Estimated by a model fitted to DFT

crystal  functional  remark  work of separation [J m⁻²]
Fm-3m Pt(110) on Fm-3m NbN(100)  ML-estimated r²SCAN+rVV10  -  3.3
orthorhombic FeP₂(101) on top of orthorhombic Gd₃GaO₆(110)  ML-estimated r²SCAN+rVV10  -  1.2
cubic Fe₄N(100) on top of tetragonal Ta₂B(101)  ML-estimated r²SCAN+rVV10  -  5
tetragonal Ti₅Si₄(101) on top of orthorhombic Ti₉Se₂(010)  ML-estimated r²SCAN+rVV10  -  2.9
tetragonal FeNi(100) on top of pyrochlore Bi₂Ru₂O₇(111)  ML-estimated r²SCAN+rVV10  -  2.8
monoclinic NdSe₂(100) on top of orthorhombic PdSe₂(001)  ML-estimated r²SCAN+rVV10  -  0.6
hexagonal TiSe(101̄0) on top of orthorhombic K₂Se₃(010)  ML-estimated r²SCAN+rVV10  this method failed a lab check: work of separation  1.5
F-43m BeS(100) on R-3c AlF3(01-12)  ML-estimated r²SCAN+rVV10  -  1.5
tetragonal BaHI(001) on top of cubic AgSbF₆(100)  ML-estimated r²SCAN+rVV10  -  0.4
stannite Cu₂CdGeTe₄(110) on top of rhombohedral KSmS₂(101̄4)  ML-estimated r²SCAN+rVV10  -  0.5
F-43m InAs(110) on R-3m RbTbS2(10-14)  ML-estimated r²SCAN+rVV10  -  0.5
P-62m TaN(10-10) on I41/amd YPO4(110)  ML-estimated r²SCAN+rVV10  this method failed a lab check: work of separation  2.4
cubic SiC₂N₄(110) on top of cubic SiGe(110)  ML-estimated r²SCAN+rVV10  -  0.9
Im-3m W(100) on I-42m Cu2CdSnS4(103)  ML-estimated r²SCAN+rVV10  this method failed a lab check: work of separation  3.3
rhombohedral B₁₃C₂(0001) on top of rhombohedral ZnTiO₃(0001)  ML-estimated r²SCAN+rVV10  this method failed a lab check: work of separation  2.8
kagome CoSn(202̄1) on top of hexagonal Pd₂Ge(101̄0)  ML-estimated r²SCAN+rVV10  -  2.6